Surrogate-model predictions

Q: What does ML-DFT-HSE06 give for the Ba-Cu pair (Ba$_{Sn}$–Cu$_{Sn}$) in tetragonal rutile SnO$_{2}$?
A: The binding energy (positive if they attract) (Ba_Sn(0) + Cu_Sn(0) → Ba_Sn–Cu_Sn(0)) is 1.82 eV.

Task: estimate the ML-predicted DFT-HSE06 result for the P-Zr pair (P$_{O}$–Zr$_{Hf}$) in monoclinic HfO$_{2}$ (remark: shallow levels aren't counted).
Answer: transition level above valence band (+7/+5) 1.17 eV